Learned estimates of DFT results (not simulated directly)

ML-r2SCAN gives orthorhombic La3MgAg3 (space group Cmcm) a shear modulus of 12.4 GPa. ML-HSE06 with spin–orbit coupling gives the InAs/AlAs1−xPx (x = 0.375) heterojunction on InP(001) (remark: this method failed a lab check) a hole barrier from the first layer into the second of 0.60 eV. an ML model of a learned potential predicts that amorphous Si70Ni30 oxide has a density of 2.52 g/cm³. ML-HSE06 with spin–orbit coupling predicts that the InxGa1−xP (x = 0.5)/MgS heterojunction on GaAs(001) (remark: this method failed a lab check) has an electron barrier from the first layer into the second of 0.45 eV.